Surrogate-model predictions

bixbyite In2O3 (Ia-3), substitutional Lu on the In site as a nearest neighbour of an empty In lattice site by surrogate HSE06 → energy lowering upon pairing, Lu_In(0) + v_In(+1) → Lu_In–v_In(+1) 0.28 eV
zinc-blende BAs, Li on the B sublattice directly beside the B vacancy by ML-HSE06 → binding energy (positive if they attract) (Li_B(-1) + v_B(0) → Li_B–v_B(-1)) 1.27 eV
monoclinic HfO2 (P21/c), Y on the Hf sublattice with Ag substituting for Hf as its nearest neighbour by ML-estimated HSE06 (remark: shallow levels aren't counted) → ε(-2/-3) above the valence band maximum 2.09 eV
monoclinic ZrO2, Ba_Zr-C_O complex by ML-HSE06 → reaction energy gain for Ba_Zr(-2) + C_O(+1) → Ba_Zr–C_O(-1) 1.56 eV